Machine-learning estimates, not calculations

Within estimated r2SCAN+rVV10, NiAl(110) on top of ZnWO₄(010) (remark: this method failed a lab check: a work of adhesion's change between two substrates) is found to have a work of separation of 1 J m-2.
Pm-3n V3Ge(100) on I4/mcm V5Si3(100) was studied in estimated r2SCAN+rVV10, where its work of separation equals 5 J m-2.
Fd-3m TiW(110) [bcc (110)] on I4/mmm Nd2O2Te(103) was studied in estimated r2SCAN+rVV10 (remark: this method failed a lab check: work of separation), where its work of separation equals 1.8 J m-2.
Within estimated r2SCAN+rVV10, the Na₃P(0001)/Ac₂O₃(0001) interface is found to have a work of separation of 0.5 J m-2.
Within estimated r2SCAN+rVV10, the NiAs(101̄0)/TiAl₃(101) interface is found to have a work of separation of 2.8 J m-2.
Within estimated r2SCAN+rVV10, the TiRe(100)/V₂AlC(101̄0) interface is found to have a work of separation of 3.3 J m-2.
Within estimated r2SCAN+rVV10, Pnma PdGe(101) on Pmc21 InGaN2(110) [wurtzite (10-10)] (remark: this method failed a lab check: work of separation) is found to have a work of separation of 1.9 J m-2.
P63/mmc Hf(10-11) on P-3m1 SiTe2(10-10) was studied in estimated r2SCAN+rVV10, where its work of separation equals 2.8 J m-2.